ML estimates for known or invented materials (not calculations):

At the ML-r2SCAN+rVV10 with HSE06 band edges level, Fm-3m Au(110) on Pmn21 Ag3PSe4(110) (remark: this method failed a lab check) shows an n-type Schottky barrier of 0.6 eV.